Q: What does ML-r2SCAN give for Ni8SnGe3 (P4/mbm)?
A: The mean linear thermal expansion at 300 K is 14 ppm/K.

Q: What does ML-r2SCAN, quasi-harmonic to first order give for Cr$_{3}$GaGeZn$_{3}$ (Ia-3, cubic)?
A: The mean linear thermal expansion at 300 K by r2SCAN is 18 10⁻⁶/K.

Q: What does ML-r2SCAN+U give for F$_{6}$MnRe (R-3, rhombohedral)?
A: The mean linear thermal expansion at 300 K is 21 ppm/K.

Q: What does ML-r2SCAN give for orthorhombic Ba₂Nd₄Zn₂GeO₁₁ (#62)?
A: The mean linear thermal expansion at 300 K is 12 ppm/K.

Q: What does ML-r2SCAN, quasi-harmonic to first order give for Re$_{4}$SiTi (Cmmm, orthorhombic)?
A: The mean linear thermal expansion at 300 K by r2SCAN is 5 10⁻⁶/K.

Q: What does ML-r2SCAN give for CrB-type titanium monoboride?
A: The mean linear thermal expansion at 300 K is 6 ppm/K.

Task: estimate the ML-r2SCAN, quasi-harmonic to first order result for LaTh4Mg3Al4Si6B4 (P4/mmm).
Answer: mean linear thermal expansion at 300 K by r2SCAN 10 10⁻⁶/K

Task: estimate the ML-r2SCAN, quasi-harmonic to first order result for As$_{4}$K$_{2}$Mo$_{3}$O$_{20}$ (C2/c, monoclinic).
Answer: mean linear thermal expansion at 300 K by r2SCAN 13 10⁻⁶/K

Task: estimate the ML-r2SCAN, quasi-harmonic to first order result for La$_{5}$Si$_{3}$Zn (P6$_{3}$/mcm, hexagonal).
Answer: mean linear thermal expansion at 300 K by r2SCAN 12 10⁻⁶/K

Q: What does ML-r2SCAN, quasi-harmonic to first order give for BaCe$_{2}$MgO$_{5}$ (Pnma, orthorhombic)?
A: The mean linear thermal expansion at 300 K by r2SCAN is 12 10⁻⁶/K.

Q: What does ML-r2SCAN, quasi-harmonic to first order give for Co$_{3}$Ni$_{4}$Zn (I4/mmm, tetragonal)?
A: The mean linear thermal expansion at 300 K by r2SCAN is 12 10⁻⁶/K.

Task: estimate the ML-r2SCAN, quasi-harmonic to first order result for Ca$_{2}$Ni$_{7}$ (R-3m, rhombohedral).
Answer: mean linear thermal expansion at 300 K by r2SCAN 13 10⁻⁶/K